Within an ML model of the study of a defect (r2SCAN+rVV10, against HSE06's band edges), a Sn_In center in YInN2 (space group P-4m2, tetragonal) (remark: further charges may be stable) is found to have a ΔE_f of the defect at midgap under optimal growth conditions for its formation of -0.61 eV.
Within ML-r2SCAN+rVV10, NiAs (10-10) [P63/mmc]/HfSiO4 (110) [I41/amd], coincidence cell 2 (remark: this method failed a lab check) is found to have a work of separation (WoS) of 0.38 J m⁻².
a bilayer of Sb2Se2S was studied in ML-r2SCAN+rVV10 (remark: this method failed a lab check), where its reversible work of separation per unit interface area equals 0.297 J m⁻².
Within an ML model of a dielectric-dependent hybrid+SOC, KTaO3/SrZrO3 on SrTiO3(001) (remark: this method failed a lab check) is found to have a conduction band discontinuity ΔE_c (positive if higher in SrZrO3) of 1.93 eV.
the (10-14) SrCuC2O6 surface (space group R-3m, rhombohedral) (from the bulk band edges) was studied in ML-DFT (r2SCAN), where its ionization potential (IP) equals 5.81 eV.
Within ML-HSE06+SOC, an In0.25Ga0.75P/Si0.09375Ge0.78125Sn0.125 heterostructure on In0.25Ga0.75As(110) (remark: this method failed a lab check) is found to have a conduction band discontinuity ΔE_c (positive if higher in Si0.09375Ge0.78125Sn0.125) of -0.22 eV.
Within ML-DFT (r2SCAN), the NbIr–GaP (001) interface is found to have an interface energy of 0.80 J m⁻².
The Rb_Br + Br_Rb antisite pair in Rb6OBr4 (space group R-3c, rhombohedral) (charge: 0) was studied in ML-DFT (r2SCAN), where its E_f (close antisite pair) equals 2.27 eV.